{"formula": "InTi6Se8", "sg": "R-3", "case": "(10-10) surface", "xc": "ML-RPBE", "DFT-RPBE adsorption energy E_ads of N [eV]": -1.50}
{"formula": "Ca6Ga3Ag3Rh2", "sg": "Imm2", "case": "(130) surface", "xc": "ML-RPBE", "DFT-RPBE adsorption energy E_ads of S [eV]": -2.47}
{"formula": "TaRuP", "sg": "F-43m", "case": "(110) surface", "xc": "ML-RPBE", "ΔE_ads(NH2) at the RPBE level [eV]": -0.98}
{"formula": "LiAlS2", "sg": "I-42d", "case": "(110) surface", "xc": "ML-RPBE", "DFT-RPBE adsorption energy E_ads of O [eV]": 1.23}
{"formula": "MnCoPd2", "sg": "Amm2", "case": "(100) surface", "xc": "ML-RPBE", "DFT-RPBE adsorption energy E_ads of O [eV]": 0.22}
{"formula": "ZrGa4Ge2", "sg": "P4_2/mnm", "case": "(110) surface", "xc": "ML-BEEF-vdW, on RPBE's structures", "E_ads(N) from BEEF-vdW [eV]": -0.29}
{"formula": "Ta2Se9", "sg": "P-1", "case": "(10-1) surface", "xc": "ML-RPBE", "DFT-RPBE adsorption energy E_ads of C [eV]": 4.24}
{"formula": "Y10Sb3Te3", "sg": "P-62m", "case": "(0001) surface", "xc": "ML-RPBE", "DFT-RPBE adsorption energy E_ads of N [eV]": -2.54}
{"formula": "TiRh2As", "sg": "Fm-3m", "case": "(110) surface", "xc": "ML-RPBE", "ΔE_ads(CO) at the RPBE level [eV]": -1.28}
{"formula": "Ti7MoC8", "sg": "Fm-3m", "case": "(110) surface", "xc": "ML-r2SCAN", "H2O adsorption energy (r2SCAN) [eV]": -0.89}
{"formula": "Sm2TmSi2", "sg": "P4/mbm", "case": "(301) surface", "xc": "ML-RPBE", "DFT-RPBE adsorption energy E_ads of N [eV]": -2.27}
{"formula": "Nb4CZn2", "sg": "I4/mmm", "case": "(100) surface", "xc": "ML-RPBE", "DFT-RPBE adsorption energy E_ads of H [eV]": -0.90}
{"formula": "Ti2CTe2", "sg": "P-3m1", "case": "(11-22) surface", "xc": "an ML model of the study of adsorption in HSE06 (starting from r2SCAN's structures)", "O adsorption energy (HSE06) [eV]": 0.66}
{"formula": "Hf3ZrO4", "sg": "P6_3/mmc", "case": "(10-10) surface", "xc": "an ML model of the study of adsorption in HSE06+D4 (starting from r2SCAN+rVV10's structures)", "HSE06+D4 adsorption energy of sulfur [eV]": -3.60}
{"formula": "ScGaGe", "sg": "F-43m", "case": "(111) surface", "xc": "ML-r2SCAN", "r²SCAN ΔE_ads(Cl) [eV]": -1.68}
{"formula": "K4BaV2S8", "sg": "Cc", "case": "(11-1) surface", "xc": "an ML model of the study of adsorption in HSE06+D4 (starting from r2SCAN+rVV10's structures)", "HSE06+D4 adsorption energy of hydrogen [eV]": -0.28}
{"formula": "CrTa2Nb2Ni14Te", "sg": "P-4m2", "case": "(001) surface", "xc": "ML-RPBE", "DFT-RPBE adsorption energy E_ads of S [eV]": 0.41}
{"formula": "NiV3Zn2Al18", "sg": "Pmm2", "case": "(001) surface", "xc": "ML-RPBE", "DFT-RPBE adsorption energy E_ads of N [eV]": -1.05}
{"formula": "CoNiSi", "sg": "Pnma", "case": "(210) surface", "xc": "ML-RPBE", "DFT-RPBE adsorption energy E_ads of O [eV]": -0.04}
{"formula": "Th2Ga2Sn", "sg": "P4/mbm", "case": "(201) surface", "xc": "ML-BEEF-vdW, on RPBE's structures", "E_ads(H) from BEEF-vdW [eV]": -0.56}
{"formula": "La3CSe2", "sg": "Fddd", "case": "(013) surface", "xc": "an ML model of the study of adsorption in HSE06+D4 (starting from r2SCAN's structures)", "HSE06+D4 adsorption energy of hydrogen [eV]": -0.76}
{"formula": "VCo2B4", "sg": "Immm", "case": "(112) surface", "xc": "ML-RPBE", "DFT-RPBE adsorption energy E_ads of H [eV]": -0.33}
{"formula": "Ti7TaIn8", "sg": "Fm-3m", "case": "(100) surface", "xc": "ML-r2SCAN", "r²SCAN ΔE_ads(H) [eV]": -0.84}
{"formula": "Pr2SiAs3", "sg": "P-4m2", "case": "(001) surface", "xc": "ML-RPBE", "DFT-RPBE adsorption energy E_ads of N [eV]": 0.36}
{"formula": "NaLiPd5CuAu4In20", "sg": "Cm", "case": "(100) surface", "xc": "ML-RPBE", "DFT-RPBE adsorption energy E_ads of N [eV]": 1.26}
{"formula": "PdCu3", "sg": "Pm-3m", "case": "(111) surface", "xc": "an ML model of the study of adsorption in HSE06 (starting from r2SCAN's structures)", "H adsorption energy (HSE06) [eV]": -0.40}
{"formula": "Zr5Sb4", "sg": "I4/m", "case": "(110) surface", "xc": "an ML model of the study of adsorption in HSE06+D4 (starting from r2SCAN+rVV10's structures)", "HSE06+D4 adsorption energy of oxygen [eV]": -1.84}
{"formula": "Pr2Ni2Sn", "sg": "Immm", "case": "(010) surface", "xc": "ML-RPBE", "DFT-RPBE adsorption energy E_ads of H [eV]": -0.65}
{"formula": "Y2WN2", "sg": "P4/nmm", "case": "(101) surface", "xc": "ML-r2SCAN", "r²SCAN ΔE_ads(H) [eV]": -1.27}
{"formula": "MnFe2Ir3", "sg": "P4/mmm", "case": "(100) surface", "xc": "ML-RPBE", "DFT-RPBE adsorption energy E_ads of N [eV]": -0.53}
{"formula": "Zr4TlC2Bi3", "sg": "R-3m", "case": "(0001) surface", "xc": "ML-RPBE", "DFT-RPBE adsorption energy E_ads of C [eV]": 4.68}
{"formula": "MnPt3", "sg": "Pm-3m", "case": "(111) surface", "xc": "an ML model of the study of adsorption in HSE06 (starting from r2SCAN's structures)", "F adsorption energy (HSE06) [eV]": 0.11}